Calculated results with some random noise added

{"compound": "monoclinic hafnium oxide", "system": "Al_{Hf}–V_{O} center", "method": "approximate HSE06", "complex binding energy (energy cost of separating the pair) for Al_{Hf} (q = -1) + V_{O} (q = +1) -> (Al_{Hf}-V_{O}) (q = 0) [eV]": 0.29}